{"formula": "AsGa4Sb3", "sg": "P-43m, #215", "case": "migration of the gallium vacancy, ion charge: 3, path: the easiest", "xc": "ML-r²SCAN+rVV10 on a learned potential's paths", "migration barrier [eV]": 1.59}
{"formula": "H7Na3Os", "sg": "P4_2/mnm, #136", "xc": "ML-HSE06", "predicted band gap [eV]": 3.92}
{"formula": "amorphous Hf27H36B16N21 at 2.375 g/cm³", "xc": "ML-r²SCAN+rVV10", "remark": "a learned potential made the glass", "Young's modulus [GPa]": 211}
{"formula": "Sr3PbO", "sg": "Pm-3m", "xc": "ML-r²SCAN+rVV10", "shear modulus [GPa]": 40.4}